ML estimates for known or invented materials.

CeCrCuIr [P4/mbm] / ML-r2SCAN / predicted band gap 0.00 eV
Ag2MgSnTe4 [I-42m], Ag-site vacancy (V_Ag) / ML-DD-RSH-CAM (remark: further charges may be stable) / transition level above valence band (0/-1) 0.03 eV
crystalline CoZr/a-HfO2 / ML-r2SCAN (remark: a learned potential made the glass) / unrelaxed work of separation 3.64 J/m²
amorphous yttrium lanthanum zirconium oxide (La/(Y+La+Zr) = 0.33, Zr/(Y+La+Zr) = 0.26) / ML-r2SCAN with HSE06's shift (remark: a learned potential made the glass; this method failed a lab check) / predicted Tauc gap 5.22 eV
Se3Ni [P2/m] / ML-r2SCAN / shear modulus 24.6 GPa
Ba6PdN2 [C2/m] / ML-r2SCAN+rVV10 / bulk modulus 13.5 GPa
TeIr3 [P63/mmc], Ir migration by the vacancy mechanism, path: the easiest / ML-r2SCAN on a learned potential's paths / migration barrier 2.01 eV
IrO2(110)–SnO monolayer interface / ML-r2SCAN+rVV10 with HSE06 band edges (remark: this method failed a lab check) / electron barrier 2.24 eV
Ru host with Mg solute at T = 600 K / ML-r2SCAN / free energy of segregation to grain boundaries -0.58 eV
Y2SnSe4 [R-3m] / ML-r2SCAN / electronic permittivity by r2SCAN 8.1
Sr3RhSn3 [C2/m], (100)-oriented surface / ML-r2SCAN+rVV10 / work function 2.56 eV
K2NaVBr6 [Fm-3m] / ML-r2SCAN+U+rVV10 / hole mass 4.0 m_e